| Formula | Space group | Functional | Result |
|---|---|---|---|
| tetragonal Y2Pd4CuSn3 | No. 115 | ML-DFT (r2SCAN) | reflectivity (633 nm) 56.7 % |
| BaSr5GeAsO2 | P1 | ML-r2SCAN+rVV10 | estimated smallest direct gap including spin–orbit coupling (SOC) 0.41 eV |